Machine-learning estimates, not calculations

compound & functional & remark & work of separation W$_{sep}$ [J/m^2] \\
\hline
I4/m Nb4N5(001) on Pm-3m Ca3SnO(100) & estimated r2SCAN+rVV10 & this method failed a lab check: work of separation & 1.46 \\
pentatungsten trisilicide (101)/trigonal germanium dioxide (10$\bar{1}$0) & estimated r2SCAN+rVV10 & this method failed a lab check: work of separation & 3.12 \\
iridium(100)/PrHg(111) & estimated r2SCAN+rVV10 & - & 4.06 \\
nickel(111)/scandium diboride (0001) & estimated r2SCAN+rVV10 & - & 5.42 \\
MgPd(111)/CaGeN$_2$(001) & estimated r2SCAN+rVV10 & this method failed a lab check: work of separation & 2.06 \\
TmMg(100)/ditungsten boride (101) & estimated r2SCAN+rVV10 & - & 3.82 \\
LaRu$_2$(110)/sodium chloride (110) & estimated r2SCAN+rVV10 & this method failed a lab check: work of separation & 0.81 \\
ferroelectric orthorhombic hafnium oxide (100)/PbTi$_3$O$_7$(101) & estimated r2SCAN+rVV10 & - & 1.23 \\
Ti$_3$InN(111)/thorium monophosphide (100) & estimated r2SCAN+rVV10 & - & 2.32 \\
titanium aluminide (101)/LaMg(110) & estimated r2SCAN+rVV10 & - & 2.3 \\
tantalum tetratelluride (100)/gold(110) & estimated r2SCAN+rVV10 & - & 1.02 \\
tantalum diarsenide (10$\bar{1}$)/tungsten diselenide (0001) & estimated r2SCAN+rVV10 & this method failed a lab check: work of separation & 0.3 \\
SrCuAs(10$\bar{1}$2)/cadmium tin phosphide (110) & estimated r2SCAN+rVV10 & - & 1.31 \\
platinum diselenide (0001)/LaPt$_2$(110) & estimated r2SCAN+rVV10 & - & 1.4 \\
nickel carbide (11$\bar{2}$3)/ZrW$_2$(100) & estimated r2SCAN+rVV10 & - & 5.01 \\
praseodymium dihydride (111)/terbium phosphate (110) & estimated r2SCAN+rVV10 & this method failed a lab check: work of separation & 1.07 \\